Estimates, from a fitted model

Columns: ML-estimated α_L [10⁻⁶/K]; ML-estimated Debye temperature θ_D [K]; ML-estimated Young's modulus E [gigapascals]; ML-estimated volume per atom [Å³]; ML-estimated thermal conductivity [W/(m K)]
Fe0.99Rh1.01 | 9, 346, 176, 13.45, 60
GaAgAu4S8 | 12, 183, 45.2, 21.4, 0.97
Pd3SiSm | 12, 254, 130, 16.91, 11.0
BaS$_{0.03}$Se$_{0.97}$ | 14, 206, 58, 35.6, 3.99
RbCaAl3O6 | 10, 524, 132, 13.51, 2.36
Cs$_{0.84}$Rb$_{1.16}$ | 62, 47.5, 2.03, 99.4, 23.3
Mn$_3$SiSe$_2$O$_{10}$ | 11, 412, 91, 12.98, 1.99
K2MnGe5O12 | 10, 384, 81, 14.24, 2.30
Na4Ru2Br10O | 32, 149, 18.7, 27.6, 0.69
CuSc3CAs | 10, 429, 163, 16.46, 10.0
SrAl$_2$Si$_2$Se$_8$ | 12, 232, 45.7, 25.8, 0.78
MoAl$_3$Pr$_3$SrO$_{13}$ | 8, 507, 194, 12.29, 1.89
RbGd(MoO4)2 | 15, 275, 56, 16.10, 2.42
Cr$_5$Ga$_3$ | 14, 446, 179, 13.29, 5.5
Ta0.9N0.1 | 6.5, 265, 234, 16.67, 19.5
K$_{0.5}$MgAg$_{0.5}$Sb | 22, 223, 47.7, 28.1, 1.79